compound, space group, case, method, result
Ti6Fe3Pd2Br, P-31m, -, ML-r2SCAN, plasma frequency 2.48 eV
Al4W11, "P42/mnm, tetragonal", "neutral V_W center, under tungsten-rich conditions", ML-r2SCAN, formation energy 2.04 eV